# Predictions of a model fitted to DFT

We ran ML-r²SCAN+rVV10 on Co6Si2Mo2O19 [Cmc21] and found that its G is 65 GPa. We ran ML-HSE06 on NaNbSe$_2$ [P6$_3$/mmc] and found that its estimated band gap E$_g$ is 1.03 eV. We ran ML-r²SCAN+rVV10 on non-crystalline Si–Zr–Ta–Ti–O (19.1 at.% Si, 5.8 at.% Zr, 5.5 at.% Ta, 1.9 at.% Ti and 67.6 at.% O) (remark: a learned potential made the glass) and found that its Young's modulus of elasticity is 71 GPa. When a neutral missing Si atom (VSi) in Sn$_7$NiSi$_{16}$ [Fm$\bar{3}$m] (Si-rich) is calculated with ML-r²SCAN, the defect formation energy is 1.48 eV. We ran ML-r²SCAN+rVV10 with HSE06 band edges on the SrS (100) [Fm$\bar{3}$m]/AlGaN$_2$ (100) [Pmc2$_1$] [wurtzite (11-20)] heterointerface and found that its valence band offset ΔE$_v$ (positive if lower in the substrate) is 0.16 eV. We ran ML-r²SCAN on the (10$\bar{1}$2) face of LaTiPaO$_6$ [P$\bar{3}$1m] and found that its IP is 6.53 eV. We ran ML-r²SCAN on the (211) face of MgRu$_4$Bi$_3$ [Im$\bar{3}$m] and found that its surface energy σ is 0.97 J/m^2. We ran ML-r²SCAN with HSE06 band edges on Ba on the Sr site (BaSr) in SrBaGe [Pnma] (in the growth that favours it most) (remark: further charges may be stable) and found that its formation energy for E$_F$ in the middle of the band gap is 0.06 eV.